Values estimated by a neural network for real and hypothetical materials

ML-DFT-HSE06 gives K3La2USe6 (space group C2/m) a predicted energy band gap of 1.39 eV.

ML-r2SCAN with HSE06's shift gives HfO2-La2O3-Al2O3-ZrO2 glass (molar ratio 47.3:22.3:12.8:17.6) (remark: a learned potential made the glass; this method failed a lab check) a predicted optical band gap (Tauc) of 5.48 eV.

ML-r2SCAN+rVV10 gives amorphous Sb17Ge17Te38Se28 (remark: a learned potential made the glass) a Young's modulus E of 19.0 GPa.

ML-r2SCAN+rVV10 gives the B-terminated ZrB2 (0001)–NiAl (110) interface (remark: this method failed a lab check) an interface separation energy of 4.21 J m-2.

ML-DFT-r2SCAN predicts that the (31-3) surface plane of Y8Pd2Cu (space group C2/m) has a surface energy σ of 1.11 J m-2.

ML-r2SCAN+rVV10 with HSE06 band edges gives the MgF2 (101)–Zn (0001) interface an n-type Schottky barrier of 2.88 eV.

ML-DD-RSH-CAM predicts that Mn on the La site (MnLa) in La2(CN2)3 (space group P-6) (remark: further charges may be stable) has an acceptor ionization energy (0/−1) of 1.46 eV.

ML-DFT-r2SCAN predicts that Mo7C2 (space group P2_1/c) has a bulk modulus B0 of 286 GPa.

ML-DFT-r2SCAN predicts that the (100) surface of Zr6C5H (space group C2/m) has a workfunction of 3.50 eV.

ML-DFT-r2SCAN predicts that LaPd3Sb2 (space group P63mc) has an enthalpy of formation of -0.83 eV/atom.

ML-r2SCAN+rVV10 gives RbAs7F10 (space group P-3m1) an electron effective mass m* of 0.97 m_e.

ML-r2SCAN+rVV10 predicts that amorphous Sn65In23Zn12 oxide (remark: a learned potential made the glass) has a density ρ of 6.59 g/cc.